ML estimates (not simulated directly)

Within ML-DD-r²SCANH with spin-orbit coupling, KScF4 (Cmcm) is found to have an estimated band gap of 11.26 eV.
Os(0001) on Al-ended V2AlC(0001) (211 MAX structure) was studied in ML-r²SCAN+rVV10 (remark: this method failed a lab check), where its interfacial work of separation equals 4.85 J/m2.
Within ML-r2SCAN meta-GGA, TlMnS2Cs (C2/m) (at a temperature of 300 K) is found to have a κL (isotopically pure) of 0.54 W/m-K.
Within ML-r2SCAN meta-GGA, Ir2MoCu (P4/mmm) is found to have an estimated band gap of 0.00 eV.
Nb4LaO6(102) surface (P4/mmm) was studied in ML-DFT (PBEsol), where its specific surface energy equals 1.68 J/m2.
Within ML-r2SCAN meta-GGA, ZnSr2GeN (P21/m) is found to have a plasma frequency of 2.51 eV.
Within ML-r2SCAN meta-GGA, Hf3Co2Rh (Cmmm) (remark: without LO-TO splitting) is found to have a highest phonon wavenumber at q = 0 (without LO–TO splitting) of 227 cm^-1.
amorphous Ga0.51S0.29Te0.11Ge0.09 was studied in an ML model of a learned potential, where its mass density ρm equals 4.31 g/cc.
Co with I in solid solution (450 K) was studied in ML-r2SCAN meta-GGA, where its GB segregation free energy equals -1.29 eV.
AlBO3 (R-3c) was studied in ML-DD-RSH-CAM with spin-orbit coupling, where its estimated band gap equals 10.37 eV.
Within ML-r²SCAN+rVV10 with HSE06 band edges, rhombohedral Al2O3(0001) on a cubic antiperovskite Ca3PN(100) substrate is found to have an Ev(Al2O3) - Ev(Ca3PN) of -4.95 eV.
BiSeO4(100) surface (C2/c) was studied in ML-r²SCAN+rVV10, where its ionization potential equals 6.73 eV.